Values estimated by a neural network for materials that may not exist (not calculations).

Q: What does ML-r²SCAN give for a neutral O vacancy in CaMo(PO₄)₂ (C2/m, No. 12) (oxygen-rich environment)?
A: The defect formation enthalpy ΔHf is 4.36 eV.

Task: estimate the ML-r²SCAN+rVV10 with HSE06 band edges result for Bi(0001)/Sc₂O₃(110) (bixbyite type).
Answer: n-SBH 2.93 eV

Task: estimate the ML-r²SCAN with HSE06 band edges result for the AlGaN₂(0001)/ErPt₃ interface (remark: this method failed a lab check; 4f levels left out).
Answer: n-SBH 1.99 eV

Task: estimate the ML-r²SCAN+rVV10 result for Ca₂ZnSbAs (P1̄, No. 2).
Answer: shear modulus G 23.8 GPa

Task: estimate the ML-r²SCAN+rVV10 result for ThZrSeSO2 (P-1).
Answer: shear modulus G 54 GPa

Task: estimate the ML-r²SCAN result for Ni₅AlSb (P4/mmm, No. 123) (remark: without LO-TO splitting).
Answer: highest-frequency Γ mode without LO–TO splitting 356 cm⁻¹

Task: estimate the ML-r²SCAN+U and HSE06 result for Ba2ScWO6 (R-3).
Answer: low-frequency dielectric constant 28.8

Task: estimate the ML-r²SCAN result for the largely disordered Tc₃Sr–Al₂O₃ interface, with 4.5 interfacial O atoms per nm² (remark: a learned potential made the glass; this method failed a lab check).
Answer: effective work function 3.38 eV

Task: estimate the ML-HSE06 with spin–orbit coupling result for Si/GaAs0.9375Sb0.0625 on Si(001) (remark: this method failed a lab check).
Answer: conduction band offset of GaAs₀.₉₃₇₅Sb₀.₀₆₂₅ with respect to Si 0.35 eV

Q: What does ML-r²SCAN+rVV10 with HSE06 band edges give for tetragonal Ca₄Sb₂O(001) covered by trigonal BaZnO₂(101̄0)?
A: The valence band offset of BaZnO₂ with respect to Ca₄Sb₂O is -2.98 eV.

Task: estimate the ML-r²SCAN+rVV10 result for amorphous Mo72Zr16Ta12 oxide (remark: a learned potential made the glass).
Answer: formation energy -2.56 eV atom⁻¹

Q: What does an ML model of a dielectric-dependent hybrid with spin–orbit coupling give for the Sr₀.₅Pb₀.₅Zr₀.₇₅Sn₀.₂₅O₃/PbZrₓTi₁₋ₓO₃ (x = 0.5) heterojunction grown on BaSnO₃(001) (remark: this method failed a lab check)?
A: The conduction band offset of PbZr₀.₅Ti₀.₅O₃ with respect to Sr₀.₅Pb₀.₅Zr₀.₇₅Sn₀.₂₅O₃ is -1.12 eV.

Task: estimate the ML-r²SCAN result for the (101) facet of Bi₄ZnS₈ (P1̄, No. 2) (from the bulk band edges).
Answer: ionisation energy 5.30 eV

Task: estimate the ML-r²SCAN+rVV10 result for B₀.₄₉La₀.₄₂Bi₀.₀₉Ox glass (remark: a learned potential made the glass).
Answer: gravimetric density 5.22 g/cc

Task: estimate the ML-r²SCAN result for the (0001) surface of Al4Si (R-3m).
Answer: workfunction 4.20 eV

Q: What does ML-r²SCAN give for a neutral Ti vacancy in TiAuZn (P6₃/mmc, No. 194) (titanium-rich environment)?
A: The defect formation enthalpy ΔHf is 1.59 eV.